Properties predicted by machine learning for known or invented materials (not first-principles results):

[ML-DFT (r2SCAN)] Ce2Hf2Sc2AsPN10 [C2/c]: cohesive energy Ec = 6.16 eV/atom
[ML-r2SCAN+rVV10] NaKTl₂Te₂ (sodium potassium thallium telluride) [No. 164]: cohesive energy Ec = 2.77 eV/atom
[ML-r2SCAN+rVV10] Ta2NbTe2AtSeI2 [Cm]: cohesive energy Ec = 4.56 eV/atom
[ML-DFT (r2SCAN)] CaCuHgSnSe₄ [No. 129]: cohesive energy Ec = 3.17 eV/atom
[ML-DFT (r2SCAN)] Rh-Pt-Sn compound Rh₂Pt₈Sn [No. 12]: cohesive energy Ec = 5.58 eV/atom
[ML-DFT (r2SCAN)] Cr₄W₃Ge (chromium tungsten germanide) [No. 47]: cohesive energy Ec = 5.05 eV/atom
[ML-DFT (r2SCAN)] Ca4Zn3Sb [R3m]: cohesive energy Ec = 2.41 eV/atom
[ML-DFT (r2SCAN)] Ba2Zn2Sb2O [P63/mmc]: cohesive energy Ec = 3.48 eV/atom